{"compound": "Pnma PtGe(001) on R-3 MgTiO3(01-12)", "method": "ML-r2SCAN+rVV10", "remark": "this method failed a lab check", "work of separation [J/m²]": 0.93}
{"compound": "ZrB12(100) [Fm-3m]/YSi2(10-11) [P6/mmm] stack", "method": "ML-r2SCAN+rVV10", "remark": "this method failed a lab check", "work of separation [J/m²]": 2.49}
{"compound": "Ga(111) [Cmce]/LaS(100) [Fm-3m] stack", "method": "ML-r2SCAN+rVV10", "remark": "this method failed a lab check", "work of separation [J/m²]": 1.38}
{"compound": "MgS(100) [Fm-3m]/Cu3NbSe4(110) [P-43m] stack", "method": "ML-r2SCAN+rVV10", "remark": "this method failed a lab check", "work of separation [J/m²]": 0.61}